compound; symmetry; theory; estimated Eg [eV]
CsInSnCl6; R-3c; ML-HSE06+D3; 3.62